Surrogate-model predictions

Q: What does ML-estimated r2SCAN+rVV10 give for Hf(0001)/BaO-terminated BaTiO3(001) (remark: this method failed a lab check: a work of adhesion's change between two substrates)?
A: The interface separation energy is 1.41 J m-2.

Task: estimate the ML-estimated r2SCAN+rVV10 result for Fd-3m NdMg2(111) on Fd-3m LiGa(100).
Answer: work of separation per unit area 1.88 J m-2

Q: What does ML-estimated r2SCAN+rVV10 give for a V5Si3(100)/Cr3Si(100) junction?
A: The work of separation per unit area is 5.41 J m-2.

Task: estimate the ML-estimated r2SCAN+rVV10 result for R-3m NaN3(01-12) on P63/mmc Mg3BN3(10-12).
Answer: work of separation per unit area 0.68 J m-2

Task: estimate the ML-estimated r2SCAN+rVV10 result for a Rh2P(110)/HfS2(0001) junction (remark: this method failed a lab check: work of separation).
Answer: work of separation per unit area 0.7 J m-2

Q: What does ML-estimated r2SCAN+rVV10 give for a Ba2Nb5O9(001)/cubic GeTe(111) junction (remark: this method failed a lab check: work of separation)?
A: The work of separation per unit area is 0.96 J m-2.

Q: What does ML-estimated r2SCAN+rVV10 give for a HgCdTe2(100) [zincblende (110)]/AgScO2(01-12) junction?
A: The work of separation per unit area is 0.64 J m-2.

Task: estimate the ML-estimated r2SCAN+rVV10 result for a ZrMo2(110)/AlB2(0001) junction.
Answer: work of separation per unit area 4.62 J m-2